Provenance: each value below was estimated by a machine-learned model emulating the named method, and none was calculated or measured. Some random noise has been added.

Evaluating the interface segregation energy (lowest-energy interface site minus semiconductor bulk site) for a single Au interstitial at the interface that SiGe(001) forms with Er (remark: an idealized interface) with estimated r2SCAN gives about -3.6 eV.
In the case of the NiAl(110)/LaScO3(100) (orthorhombic perovskite structure) interface with 1.1e15 F atoms per square centimetre (remark: not checked against measurements), the work of separation from estimated r2SCAN is about 1.5 J/m2.
The defect binding energy (pair and separate parts all uncharged, positive means bound) obtained with estimated HSE06 for an interstitial Zn atom and Ni substituting for Ge in adjacent positions in the Ge (Fd-3m) lattice is 2.1 eV.
Density functional theory with estimated r2SCAN puts the interfacial segregation energy (energy at the preferred interface site, taking the semiconductor interior as zero) for the P-on-Si substitution at the boundary between Si(111) and a film of Zr5Ge3 (remark: an idealized interface) at about -1.2 eV.
Note on the nearest-neighbour configuration of interstitial Zn and the Pt-on-Ge substitution in SiGe: pair binding strength (energy by which the neutral pair lies below its separate neutral constituents) with estimated HSE06 is about 1.73 eV.
In the estimated r2SCAN description of Ni at an interstitial site at the buried interface of Li (bcc)-covered Si(111) (remark: an idealized interface), the energy of segregation (dopant at the optimal interface site minus dopant in the semiconductor) is -1.1 eV.
Estimated HSE06 puts the attachment energy (one extra neutral interstitial joining a neutral cluster, positive if bound) for the Ni interstitial held at the vacancy-dopant cluster Se4V in silicon at 0.7 eV.
For a complex of the Nb_Mo substitutional defect and Zn on the Mo sublattice at nearest-neighbour separation in monolayer MoSe2, we find the estimated HSE06 neutral binding energy (referenced to the two isolated neutral defects, positive if pairing is favoured) to be 0.7 eV.
The defect-pair binding energy obtained with estimated HSE06 for substitutional Re on the Ge site in the first coordination shell of Li occupying one Ge site in Ge (remark: all defects neutral) is 1.6 eV.
For La(111)/TiN(001) (rock salt structure) with 1.44 ML of H between film and substrate (remark: this method has passed no lab check, and failed one on pairs that react), estimated r2SCAN+rVV10 gives the work of separation (relaxed, with the impurity staying on whichever surface gives the lower energy) as 1.8 J/m2.
For the Zn (hcp)/Si(001) interface with interstitial Mn (remark: an idealized interface), the best-site segregation energy expected from estimated r2SCAN is -1.96 eV.
